Mn4O9Ti2 (P-3c1) by ML-r²SCAN+U => ab-plane hole mass 4 m0
BLiMg4O12Rb3Sc3 (C2/c) by ML-r²SCAN shifted to the HSE06 gap => direct absorption coefficient at 589 nm 0 per μm